- monolayer arsenene on Cd(0001): ML-r2SCAN+rVV10 with HSE06 band edges (remark: this method failed a lab check) Schottky barrier height for electrons 0.5 eV
- 1L MoSSe (S side down)/Au(111): ML-r2SCAN+rVV10 with HSE06 band edges (remark: this method failed a lab check) Schottky barrier height for electrons 0.4 eV
- 1L WSSe (Se side down)/Td-WTe$_2$: ML-r2SCAN+rVV10 with HSE06 band edges (remark: this method failed a lab check) Schottky barrier height for electrons 1.3 eV
- monolayer PtS2 on Ta(111): ML-r2SCAN+rVV10 with HSE06 band edges (remark: this method failed a lab check) Schottky barrier height for electrons 2.1 eV
- 1L phosphorene/Bi(01$\bar{1}$2): ML-r2SCAN+rVV10 with HSE06 band edges (remark: this method failed a lab check) Schottky barrier height for electrons 0.5 eV
- 1L α-In$_2$Se$_3$ (tetrahedral In down)/TaSe$_2$: ML-r2SCAN+rVV10 with HSE06 band edges (remark: this method failed a lab check) Schottky barrier height for electrons 1.3 eV
- 1L SnS$_2$/Hf(0001): ML-r2SCAN+rVV10 with HSE06 band edges (remark: this method failed a lab check) Schottky barrier height for electrons 1.1 eV
- 1L SnS$_2$/Mg(0001): ML-r2SCAN+rVV10 with HSE06 band edges (remark: this method failed a lab check) Schottky barrier height for electrons 0.5 eV